Surrogate-model predictions

crystal, space group, system, method, result
wurtzite AlN, P63mc, Mn on Al's site next to Te on N's site, ML-predicted HSE06, binding energy (positive if they attract) (Mn_Al(+2) + Te_N(+1) → Mn_Al–Te_N(+3)) 0.31 eV
zinc-blende InP, -, nearest-neighbour pair of substitutional Ti on the In site and one Ti atom in place of a host In atom, ML-predicted HSE06, "binding energy, neutral complex from neutral partners 0.13 eV"
germanium, -, nearest-neighbor pair of a vacant Ge site and Au replacing a Ge atom, ML-predicted HSE06, binding energy (positive if they attract) (between neutral defects) 0.66 eV
beta-Si3N4, P63/m, substitutional Y on the Si site with La at a site normally held by Si as its nearest neighbour, estimated HSE06, binding energy (positive if they attract) (La_Si(+1) + Y_Si(+1) → La_Si–Y_Si(+2)) 0.73 eV
HfSiO4, I41/amd, 1NN complex of a single C atom replacing Si with In at a site normally held by Hf, ML-estimated HSE06, "binding energy, neutral complex from neutral partners 1.16 eV"
hexagonal BN, -, complex of substitutional La on the B sublattice and interstitial F, ML-HSE06, binding energy with pair and constituents neutral 3.16 eV
zinc-blende GaAs, F-43m, substitutional Si on the As site paired with one C atom in place of a host Ga atom at nearest-neighbour distance, ML-estimated HSE06, binding energy for all-neutral constituents 2.22 eV
sinoite (Si2N2O), -, P_Si-Ni_i pair, surrogate HSE06, binding energy (attraction positive) for P_Si(+1) + Ni_i(0) → P_Si–Ni_i(+1) 0.39 eV
monoclinic ZrO2, -, complex of Li substituting for Zr and Si in place of one O atom, estimated HSE06, binding energy associated with Li_Zr(-3) + Si_O(+2) → Li_Zr–Si_O(-1) 3.08 eV
monoclinic Ga2O3, -, Zn_Ga-Na_i complex, ML-estimated HSE06, binding energy at E_F = the host's own trapped hole's level -0.04 eV
quartz-type GeO2, -, Sn_Ge-Sn_Ge complex, ML-estimated HSE06, complex binding energy with E_F at the host's own trapped hole's level 0.09 eV
bixbyite In2O3, -, nearest-neighbour pair of Mo at a site normally held by In and a single C interstitial, surrogate HSE06, fixed-charge binding energy for Mo_In(+3) + C_i(+2) → Mo_In–C_i(+5) -1.9 eV
α-quartz SiO2, P3221, V_Si-Na_i pair, ML-estimated HSE06, binding energy (Fermi level at the valence band's top) 0.27 eV
wurtzite BeO, -, 1NN complex of Sb occupying one Be site with one Li atom in place of a host Be atom, ML-HSE06, binding energy of the neutral pair 6.7 eV
zinc-blende SiGe, F-43m, "V_Si-Na_i complex, an ordered alloy", estimated HSE06, binding energy (Fermi level at the valence band's top) 0.31 eV
4H-SiC, P63mc, substitutional Ge on the Si site and the Cu_i defect side by side, estimated HSE06, binding energy (positive if they attract) (between neutral defects) 0.05 eV
silicon, -, complex of Li at an interstitial site and one Se atom in place of a host Si atom at nearest-neighbour separation, ML-HSE06, "energy lowering upon pairing, Se_Si(+1) + Li_i(+1) → Se_Si–Li_i(+2) -0.23 eV"
zinc-blende ZnS, -, extra O atom between lattice sites and the Co interstitial side by side, ML-predicted HSE06, charge-neutral pair binding energy 2.01 eV
bixbyite Y2O3, -, first-neighbour pair formed by the Fe-on-Y substitution and the Y interstitial, ML-estimated HSE06, binding energy (Fermi level at mid-gap) 1.9 eV
wurtzite GaN, -, Y on Ga's site next to interstitial F, ML-HSE06, pair binding energy at total charge -1 0.76 eV
HfZrO4, Pc, "nearest-neighbor pair of an O_i interstitial and Sc at a Hf site, an ordered alloy", ML-HSE06, reaction energy gain for Sc_Hf(0) + O_i(+2) → Sc_Hf–O_i(+2) 0.73 eV
monoclinic HfO2, -, nearest-neighbour configuration of one Na atom in an interstitial position and a single Hf vacancy, ML-HSE06, fixed-charge binding energy (q = -3) 3.46 eV
wurtzite ZnO, P63mc, Ti on Zn's site next to interstitial Li, ML-HSE06, complex binding energy with E_F at the conduction band's bottom -0.36 eV
C, Fd-3m, extra C atom between lattice sites immediately neighbouring Pt substituting for C, surrogate HSE06, binding energy of the +2 complex 3.35 eV